Surrogate-model predictions

We ran ML-estimated HSE06 on the first-neighbour pair formed by the Ta-on-Hf substitution and a single Na atom replacing Hf in ferroelectric orthorhombic HfO2 (remark: shallow levels aren't counted) and found that its location of ε(-4/-5) above the valence band edge is 5.7 eV. When interstitial C as a nearest neighbour of Na at an interstitial site in 4H-SiC in P63mc is calculated with ML-HSE06, the binding energy in the neutral charge state is 1.99 eV. When I on O's site next to a vacancy of Al in α-Al2O3 is calculated with ML-estimated HSE06, the charge-conserving binding energy for I_O(+1) + v_Al(+1) → I_O–v_Al(+2) is 5.39 eV. We ran ML-r2SCAN on W_Ti + V_Ti complex in TiC in Fm-3m (rock-salt) and found that its energy barrier for diffusion (excluding formation) is 4.91 eV. When a defect pair of an interstitial vanadium atom and substitutional Zr on the Si site in beta-silicon nitride in P63/m is calculated with ML-hybrid DFT (HSE06) (remark: shallow levels aren't counted), the transition level above valence band (+1/0) is 3.18 eV. When the nearest-neighbour pair of a vacancy left by a missing In atom and Na at a site normally held by Zn in InGaZnO4 in P2/m (an ordered alloy) is calculated with ML-estimated HSE06, the binding energy associated with Na_Zn(+1) + v_In(0) → Na_Zn–v_In(+1) is 1.48 eV. When the Se-on-O substitution in the first coordination shell of the As_O substitutional defect in alpha-quartz GeO2 in P3121 is calculated with ML-estimated HSE06, the energy lowering upon pairing, As_O(0) + Se_O(0) → As_O–Se_O(0) is 0.75 eV. When a nearest-neighbor pair of a N interstitial and an Al vacancy in wurtzite AlN in P63mc is calculated with surrogate HSE06, the binding energy (Fermi level at the conduction band's bottom) is -1.85 eV. We ran ML-HSE06 on a silicon atom occupying a phosphorus site next to a hydrogen atom at an interstitial site in zinc-blende GaP in F-43m and found that its complex binding energy, Si_P(-1) + H_i(-1) → Si_P–H_i(-2) is -0.26 eV. We ran ML-estimated HSE06 on a complex of tin substituting for silicon and tin at a silicon site in alpha-quartz SiO2 (remark: shallow levels aren't counted) and found that its location of ε(-1/-2) above the valence band edge is 6.69 eV. When I on S's site next to interstitial Cu in 2H-WS2 in P63/mmc is calculated with ML-estimated HSE06, the reaction energy gain for I_S(+1) + Cu_i(-1) → I_S–Cu_i(0) is 0.55 eV. When Ta on interstitial sites, q = +3 in CaF2 in Fm-3m (fluorite-type) is calculated with surrogate r2SCAN, the hopping barrier for long-range diffusion is 2.48 eV. We ran estimated DFT-HSE06 on the complex formed by the Cl interstitial and the vanadium interstitial in diamond-cubic Ge in Fd-3m (remark: shallow levels aren't counted) and found that its double donor level (+2/+1) below Ec is 0.46 eV. When a Ta atom occupying a Be site beside a Ca atom occupying a Be site in wurtzite BeO is calculated with ML-HSE06, the energy gain upon Ca_Be(0) + Ta_Be(-2) → Ca_Be–Ta_Be(-2) is 0.68 eV. When a V_Zr vacancy beside Zn on the Hf site in Hf0.5Zr0.5O2 in hafnia's polar orthorhombic form, with Hf and Zr in alternate (001) planes is calculated with surrogate HSE06, the binding energy for Zn_Hf(-2) + v_Zr(-4) → Zn_Hf–v_Zr(-6) is -0.77 eV. When a single Y atom replacing In as a nearest neighbour of the C-on-O substitution in bixbyite In2O3 is calculated with ML-estimated HSE06 (remark: shallow levels aren't counted), the thermodynamic +4/+2 level above the valence band is 2.22 eV. When a nearest-neighbor pair of Fe replacing a C atom and Al replacing a C atom in C in Fd-3m is calculated with ML-HSE06, the binding energy (positive if they attract) (Al_C(-1) + Fe_C(+1) → Al_C–Fe_C(0)) is 1.76 eV. We ran ML-HSE06 on the Be_Zr-Mg_Zr pair in monoclinic ZrO2 (remark: shallow levels aren't counted) and found that its +1/0 thermodynamic level (from VBM) is 0.63 eV. When a complex of phosphorus substituting for nitrogen and yttrium replacing a gallium atom in wurtzite GaN is calculated with ML-HSE06, the energy gain upon P_N(+1) + Y_Ga(0) + 4 h⁺ → P_N–Y_Ga(+5) is 0.24 eV. When interstitial titanium diffusion in SnO in P4/nmm (tetragonal, charge +1) is calculated with ML-HSE06, the activation energy for migration is 0.89 eV. We ran ML-predicted HSE06 on one Li atom in place of a host Zn atom directly beside interstitial Cr in wurtzite ZnO and found that its binding energy (Fermi level at the valence band's top) is 2.23 eV. We ran surrogate HSE06 on the Ag_B-F_i complex in cubic BN (remark: shallow levels aren't counted) and found that its -2/-3 charge-state transition energy above the VBM is 3.58 eV. When Se on the O sublattice immediately neighbouring Zn occupying one Ga site in β-Ga2O3 is calculated with ML-estimated HSE06 (remark: shallow levels aren't counted), the energy of the +3/+1 transition below the conduction band bottom is 2.8 eV. When a copper atom at an interstitial site beside a selenium atom occupying an oxygen site in bixbyite Y2O3 is calculated with ML-HSE06, the binding energy of the neutral pair is 0.56 eV.